Machine-learning estimates for materials that may not exist (not first-principles results)

We ran ML-r2SCAN meta-GGA on tungsten containing dissolved tin at 400 kelvin and found that its grain boundary segregation free energy is -1.54 eV.